Crystal	Method	Remark	Formation energy per atom (ΔEf) [eV atom⁻¹]
a-La₀.₇₂Mg₀.₂₈O₁.₃₆	ML-DFT-r2SCAN	a learned potential made the glass	-3.19